According to ML-r2SCAN+U, TiInAs₉W₃O₃₀ (#8) has a bulk elastic modulus of 55 GPa.

According to ML-r2SCAN+rVV10 with HSE06 band edges, Sr₂Si(100) with a HfB₂(101̄1) overlayer (remark: this method failed a lab check) has a Schottky barrier Φn of 0.31 eV.

According to ML-r2SCAN+rVV10 with HSE06 band edges, InSb(110) with a PtSn₂(110) overlayer, lattice match 2 (remark: this method failed a lab check) has a Schottky barrier Φn of -0.16 eV.

According to ML-r2SCAN with HSE06 band edges, Li on Hg's site in HgZn2S3 (Fdd2) (in the growth that favours it most) (remark: further charges may be stable) has a formation energy ΔEf with the Fermi level at the center of the bandgap of 0.00 eV.